Source of all values: a machine-learned model estimating the named method's output, not calculations or measurements. Some random noise has been added.

Method: surrogate r2SCAN; property: dopant segregation energy (best interface site relative to the semiconductor interior, negative if the interface is preferred); structure: an interface between HfSn and SiGe(110) containing interstitial Co (remark: an idealized interface); value: -2.68 eV.
In surrogate HSE06, the binding energy (energy released when two neutral defects form a neutral pair) associated with a complex of interstitial Pd and one F atom in place of a host O atom at nearest-neighbour separation in β-Ga2O3 is 0.42 eV.
In this work, the interfacial segregation energy for one C atom in an interstitial position where PdGa meets Si(110) (remark: an idealized interface) at the surrogate r2SCAN level is -2.4 eV.
Applied to the BeP2V complex in silicon, surrogate HSE06 gives the total complex binding energy (summed formation energies of the neutral constituents minus that of the neutral cluster) as about 4.6 eV.
Surrogate HSE06 | one In atom in place of a host Te atom in the first coordination shell of the Al_Te substitutional defect in monolayer MoTe2 | defect binding energy (pair and separate parts all uncharged, positive means bound) | 0.8 eV
Result for Si (Fd-3m) containing the Cu interstitial attached to the dopant-decorated vacancy Te2V, surrogate HSE06 level, incremental binding energy (separate cluster and interstitial minus the combined complex, all neutral): 3.04 eV.
